According to ML-r²SCAN, FeGa3Si2C (Immm) has an average speed of sound of 3.94 km s⁻¹.

According to ML-r2SCAN shifted to the HSE06 gap, TiMgN2 (Fd-3m) has a direct-transition absorption onset at α = 10 × 10⁴ cm⁻¹ of 2.41 eV.

At the ML-r²SCAN level, CrBi2S4 (C2/m) shows an imaginary part of the interband dielectric function at 1.25 eV of 3.60.

At the ML-r²SCAN level, Ca2TiO9P2 (Cc) shows a F_vib(600 K) of -13 meV/atom.

According to ML-r2SCAN+rVV10 shifted to the HSE06 gap, Y2PoS2 (P422) has a refractive index nc at 589 nm of 2.97.

According to ML-r2SCAN+rVV10 shifted to the HSE06 gap, GeP2O6F2 (P-3m1) has a Δn(589 nm) of 0.063.

According to ML-r2SCAN+rVV10 shifted to the HSE06 gap, PaBa2Tl3S6 (C2/m) has a direct-transition absorption onset at α = 10 × 10⁴ cm⁻¹ of 3.49 eV.

At the ML-r²SCAN level, ZnCo3La4 (P-4m2) shows an unscreened Drude plasma energy of 2.24 eV.

At the ML-r²SCAN level, Cs3Ir8O16 (C2/m) shows an imaginary part of the interband dielectric function at 0.5 eV of 11.0.

At the ML-r²SCAN level, Ni6VTaMgLa4 (P4/mmm) shows a second-order elastic constant C13 of 59 GPa.

At the ML-HSE level, Th2CeSr3P6 (C2/m) shows an estimated fundamental gap including spin–orbit effects of 1.14 eV.

At the ML-r2SCAN shifted to the HSE06 gap level, Zn(IO3)2·H2O (P21/c) shows an Abbe number Vd of 30.7.